ML-r2SCAN+rVV10 gives C16H19IO3S (P-1) a hole density of states mass of 9.0 m_e.
ML-r2SCAN+U predicts that Cs3Hf4Tl9F24 (Immm) has a hole density of states mass of 8.1 m_e.
ML-r2SCAN+rVV10 predicts that triclinic Sr$_{2}$Ce$_{2}$In$_{5}$Ge$_{2}$Se$_{5}$Cl$_{5}$ (P-1, No. 2) has a hole density of states mass of 10.6 m_e.
ML-r2SCAN+rVV10 gives monoclinic MnScInTe$_{3}$ (P2$_{1}$/m, No. 11) a hole density of states mass of 0.97 m_e.
ML-r2SCAN+rVV10 predicts that triclinic C$_{4}$H$_{6}$O$_{2}$S$_{4}$ (P-1, No. 2) has a hole density of states mass of 5.6 m_e.
ML-r2SCAN+rVV10 predicts that Tl2TeI6 (Fm-3m) has a hole density of states mass of 6.2 m_e.
ML-DFT-r2SCAN gives orthorhombic Ag$_{2}$NiCl$_{2}$F$_{2}$ (Cmce, No. 64) a hole density of states mass of 4.1 m_e.
ML-DFT-r2SCAN gives rhombohedral Ca$_{2}$CuO$_{2}$Cl (R-3m, No. 166) a hole density of states mass of 31.8 m_e.
ML-r2SCAN+U predicts that rhombohedral YZr$_{2}$VO$_{6}$ (R3, No. 146) has a hole density of states mass of 12.4 m_e.
ML-r2SCAN+rVV10 predicts that triclinic C$_{4}$H$_{4}$CuClN$_{2}$S (P-1, No. 2) has a hole density of states mass of 11.0 m_e.
ML-DFT-r2SCAN gives Ta3O7F (Pnma) a hole density of states mass of 5.0 m_e.
ML-r2SCAN+U predicts that GaAl2VTe6 (P1) has a hole density of states mass of 1.80 m_e.
ML-DFT-r2SCAN predicts that monoclinic Gd$_{4}$N$_{2}$Se$_{2}$S (C2/m, No. 12) has a hole density of states mass of 1.03 m_e.
ML-DFT-r2SCAN gives monoclinic K$_{2}$Na$_{2}$SnO$_{4}$ (C2/m, No. 12) a hole density of states mass of 9.6 m_e.
ML-r2SCAN+rVV10 predicts that orthorhombic BiCuP$_{2}$Se$_{6}$ (F222, No. 22) has a hole density of states mass of 3.28 m_e.
ML-r2SCAN+rVV10 gives monoclinic K$_{2}$TiBr$_{4}$F$_{2}$ (C2/m, No. 12) a hole density of states mass of 2.14 m_e.